{"compound": "BaTaBF10", "space_group": "Pa-3", "method": "ML-r2SCAN", "distance to the next valence band [eV]": 0.000}
{"compound": "KSn2SbSe6", "space_group": "P-31m", "method": "ML-r2SCAN", "distance to the next valence band [eV]": 0.443}
{"compound": "SrSc2F8", "space_group": "I422", "method": "ML-r2SCAN", "distance to the next valence band [eV]": 0.032}
{"compound": "CaZrTi2O7", "space_group": "P4_2/m", "method": "ML-r2SCAN", "distance to the next valence band [eV]": 0.001}
{"compound": "SnGeF6", "space_group": "C2/c", "method": "ML-r2SCAN", "distance to the next valence band [eV]": 0.181}
{"compound": "Ta6Sb4O25", "space_group": "P-4", "method": "ML-r2SCAN", "distance to the next valence band [eV]": 0.001}
{"compound": "C11H11Si3S", "space_group": "P2_1", "method": "ML-r2SCAN+rVV10", "distance to the next valence band [eV]": 0.006}
{"compound": "CaSrOTe", "space_group": "P4/nmm", "method": "ML-r2SCAN+rVV10", "distance to the next valence band [eV]": 0.001}
{"compound": "Be22H42In2", "space_group": "P-1", "method": "ML-r2SCAN+rVV10", "distance to the next valence band [eV]": 0.271}
{"compound": "ZrMo2S8", "space_group": "P-3m1", "method": "ML-r2SCAN", "distance to the next valence band [eV]": 0.004}
{"compound": "Y3GaS6", "space_group": "R3", "method": "ML-r2SCAN", "distance to the next valence band [eV]": 0.047}
{"compound": "Sr3PN", "space_group": "Pnma", "method": "ML-r2SCAN", "distance to the next valence band [eV]": 0.001}
{"compound": "K3MgCl5", "space_group": "I4/mcm", "method": "ML-r2SCAN+rVV10", "distance to the next valence band [eV]": 0.002}
{"compound": "NaAgS", "space_group": "Cmme", "method": "ML-r2SCAN", "distance to the next valence band [eV]": 0.429}
{"compound": "RbRaLaWO6", "space_group": "F-43m", "method": "ML-r2SCAN", "distance to the next valence band [eV]": 0.002}
{"compound": "K2HgSnS4", "space_group": "C2", "method": "ML-r2SCAN+rVV10", "distance to the next valence band [eV]": 0.214}
{"compound": "NaTlF6", "space_group": "R-3", "method": "ML-r2SCAN", "distance to the next valence band [eV]": 0.000}
{"compound": "C15H16BrClO4", "space_group": "P2_1", "method": "ML-r2SCAN+rVV10", "distance to the next valence band [eV]": 0.001}
{"compound": "NaVB2O6", "space_group": "Cmc2_1", "method": "ML-r2SCAN", "distance to the next valence band [eV]": 0.017}
{"compound": "C6H14ClNO5", "space_group": "P21", "method": "ML-r2SCAN+rVV10", "distance to the next valence band [eV]": 0.000}
{"compound": "GdYGa18B4N24", "space_group": "P1", "method": "ML-r2SCAN", "distance to the next valence band [eV]": 0.052}
{"compound": "KNa2BiSi6O15", "space_group": "Imma", "method": "ML-r2SCAN", "distance to the next valence band [eV]": 0.003}
{"compound": "C10H10MnCl2As2", "space_group": "P2_1/c", "method": "ML-r2SCAN+rVV10", "distance to the next valence band [eV]": 0.000}
{"compound": "K2YGaI6", "space_group": "Fm-3m", "method": "ML-r2SCAN+rVV10", "distance to the next valence band [eV]": 0.990}
{"compound": "Be3(SeO4)(TeO3)2", "space_group": "P2_1", "method": "ML-r2SCAN", "distance to the next valence band [eV]": 0.003}
{"compound": "K2AlGdO4", "space_group": "P2/m", "method": "ML-r2SCAN", "distance to the next valence band [eV]": 0.178}
{"compound": "Cs4CuIP2", "space_group": "C2/m", "method": "ML-r2SCAN+rVV10", "distance to the next valence band [eV]": 0.454}
{"compound": "Rb2Po", "space_group": "Fm-3m", "method": "ML-r2SCAN+rVV10", "distance to the next valence band [eV]": 0.000}
{"compound": "CaNa2SiTe3S", "space_group": "Cm", "method": "ML-r2SCAN+rVV10", "distance to the next valence band [eV]": 0.409}
{"compound": "C6SeO16F8", "space_group": "P3m1", "method": "ML-r2SCAN+rVV10", "distance to the next valence band [eV]": 0.003}
{"compound": "Sr2CaH12N6", "space_group": "P2_1/c", "method": "ML-r2SCAN", "distance to the next valence band [eV]": 0.001}
{"compound": "TlAs4O6I", "space_group": "P6/mmm", "method": "ML-r2SCAN+rVV10", "distance to the next valence band [eV]": 0.859}